Calculated results with some random noise added

When indium diffusing interstitially in tetragonal tin monoxide (+1 charge state) is calculated with approximate r²SCAN, the barrier to migration along the (0 0 1) plane is 0.52 eV.
We ran approximate HSE on interstitial oxygen in 4H-silicon carbide and found that its ε(+1/0) − E$_{v}$ is 0.5 eV.